Neural-network predictions for real and hypothetical materials (not calculations):

When glassy Hf18.1Sc17.3Si5.8O29.4N29.4 is calculated with ML-DFT-r2SCAN (remark: a learned potential made the glass), the static relative permittivity is 22. When amorphous Si79Al21 oxynitride with 22% N is calculated with ML-DFT-r2SCAN (remark: a learned potential made the glass), the static relative permittivity is 5.5. When glassy HfSbTeSe (atomic ratio Hf:Sb:Te:Se = 7:16:6:71) is calculated with ML-DFT-r2SCAN (remark: a learned potential made the glass), the static relative permittivity is 19. We ran ML-DFT-r2SCAN on amorphous As23In13S64 (remark: a learned potential made the glass) and found that its static relative permittivity is 12. We ran ML-DFT-r2SCAN on amorphous Zn46Ga35In19 oxide (remark: a learned potential made the glass) and found that its static relative permittivity is 13. We ran ML-DFT-r2SCAN on glassy MgSbSeS (atomic ratio Mg:Sb:Se:S = 43:17:9:31) (remark: a learned potential made the glass) and found that its static relative permittivity is 15. When glassy Ge29.9Ga4.1O66 is calculated with ML-DFT-r2SCAN (remark: a learned potential made the glass), the static relative permittivity is 6.1. We ran ML-DFT-r2SCAN on glassy NiInSe (atomic ratio Ni:In:Se = 42:21:37) (remark: a learned potential made the glass) and found that its static relative permittivity is 20. When glassy Y16.6Zr15.9Si3.6O63.9 is calculated with ML-DFT-r2SCAN (remark: a learned potential made the glass), the static relative permittivity is 19. We ran ML-DFT-r2SCAN on glassy SiN0.351 (density 2.577 g/cm³) (remark: a learned potential made the glass) and found that its static relative permittivity is 15. We ran ML-DFT-r2SCAN on amorphous As17Ge25Te41Se17 (remark: a learned potential made the glass) and found that its static relative permittivity is 19. We ran ML-DFT-r2SCAN on glassy NbH (atomic ratio Nb:H = 68:32, density 2.285 g/cm³) (remark: a learned potential made the glass) and found that its static relative permittivity is 17. When amorphous Hf88La7Y5 oxide is calculated with ML-DFT-r2SCAN (remark: a learned potential made the glass), the static relative permittivity is 20. We ran ML-DFT-r2SCAN on glassy Ga2InTe7 (remark: a learned potential made the glass) and found that its static relative permittivity is 23. When glassy Zn24.2In13Ga7.6O55.2 is calculated with ML-DFT-r2SCAN (remark: a learned potential made the glass), the static relative permittivity is 14. We ran ML-DFT-r2SCAN on glassy Sn16.5Mg12.5Ga6.3In3.9O60.8 (remark: a learned potential made the glass) and found that its static relative permittivity is 13. When glassy TaGeSe (atomic ratio Ta:Ge:Se = 37:10:53) is calculated with ML-DFT-r2SCAN (remark: a learned potential made the glass), the static relative permittivity is 17. When glassy AgGeS (atomic ratio Ag:Ge:S = 57:33:10) is calculated with ML-DFT-r2SCAN (remark: a learned potential made the glass), the static relative permittivity is 23. When amorphous P82O18 at 2.129 g/cm³ is calculated with ML-DFT-r2SCAN (remark: a learned potential made the glass), the static relative permittivity is 12. When glassy In31.1Ta6.4O62.5 is calculated with ML-DFT-r2SCAN (remark: a learned potential made the glass), the static relative permittivity is 18. When glassy Zn36.4La10.9O52.7 is calculated with ML-DFT-r2SCAN (remark: a learned potential made the glass), the static relative permittivity is 16. We ran ML-DFT-r2SCAN on glassy Zr22.2Mg16.7O61.1 (remark: a learned potential made the glass) and found that its static relative permittivity is 19. When glassy InSbSe (atomic ratio In:Sb:Se = 6:41:53) is calculated with ML-DFT-r2SCAN (remark: a learned potential made the glass), the static relative permittivity is 31. When glassy Ga24.2Al9.7Sn5.1O61 is calculated with ML-DFT-r2SCAN (remark: a learned potential made the glass), the static relative permittivity is 11.